Surrogate-model predictions

compound	functional	remark	work of separation [J/m²]
hexagonal molybdenum monocarbide (11-20) deposited on tetragonal titanium trialuminide (112)	estimated r²SCAN+rVV10	-	4.4
orthorhombic scandium monogermanide (111) deposited on hexagonal carbon(0001)	estimated r²SCAN+rVV10	-	0.3
P21/c SrBiO3(010) on F-43m SiC(110)	estimated r²SCAN+rVV10	-	2.8
hexagonal cobalt(0001) deposited on C15 LuIr2(100)	estimated r²SCAN+rVV10	-	3.6
hexagonal NdGa2(10-11) deposited on L-Mg2NF(101)	estimated r²SCAN+rVV10	this method failed a lab check: work of separation	1.6
cubic calcium(111) deposited on hexagonal tantalum disilicide (10-10)	estimated r²SCAN+rVV10	-	2.4
tetragonal tantalum arsenide (001) deposited on cubic Nb3Al2C(100)	estimated r²SCAN+rVV10	-	3.9
I4/mmm CaO2(001) on Fd-3m MgSc2S4(100)	estimated r²SCAN+rVV10	-	0.5
cerium(001) bonded to calcium stannate (001)	estimated r²SCAN+rVV10	this method failed a lab check: a work of adhesion's change between two substrates	3.6
body-centered tetragonal indium(110) deposited on orthorhombic SrSn(111)	estimated r²SCAN+rVV10	-	1
rhombohedral boron(10-11) deposited on orthorhombic aluminum tantalate (010)	estimated r²SCAN+rVV10	-	2.3
C49 zirconium disilicide (021) deposited on hexagonal rhenium(0001)	estimated r²SCAN+rVV10	-	4.3
hexagonal Sc5Si3(10-10) deposited on MAX-phase Ti2GaN(0001)	estimated r²SCAN+rVV10	-	3.9
trigonal Co2AlSi2(11-20) deposited on cubic TbHg(111)	estimated r²SCAN+rVV10	-	2.5
Pt3Sn(111) bonded to strontium molybdate (112)	estimated r²SCAN+rVV10	this method failed a lab check: a work of adhesion's change between two substrates	0.7
tetragonal zirconium monosulfide (001) deposited on orthorhombic RbO(013)	estimated r²SCAN+rVV10	this method failed a lab check: work of separation	0.2
Fm-3m Co2FeAl(110) on P63/mmc Zr(0001)	estimated r²SCAN+rVV10	-	4.2
CsCl-type NdZn(110) deposited on fcc silver(111)	estimated r²SCAN+rVV10	-	2.1
B2 HoRh(100) deposited on tetragonal pentatungsten trisilicide (110)	estimated r²SCAN+rVV10	-	4.6
orthorhombic SrSn(001) deposited on γ′-Cu3Al(021)	estimated r²SCAN+rVV10	-	1.6
Fm-3m Cs2GeF6(111) on P63/mmc MoTe2(0001)	estimated r²SCAN+rVV10	-	0.2
cubic neodymium monoselenide (100) deposited on tetragonal barium triselenide (100)	estimated r²SCAN+rVV10	this method failed a lab check: work of separation	1.4
C2/c Ta6S(100) on Pbcm TlF(100)	estimated r²SCAN+rVV10	this method failed a lab check: work of separation	0.7
F-43m TaRuSb(110) on Fd-3m La2Zr2O7(110)	estimated r²SCAN+rVV10	-	1.1